These calculated values have been blurred a little, so none is exact

Al2O3, +2 state of the interstitial Pd atom, corundum, unpaired electrons: 2; approximate HSE06 (remark: If the spin changes on the way, to 0 unpaired electrons, the barrier in r2SCAN could be as low as 2.42 eV; If the spin changes on the way, to 0 unpaired electrons, the barrier in HSE06 could be as low as 2.41 eV); energy barrier for diffusion (excluding formation) (in all three dimensions) 3.05 eV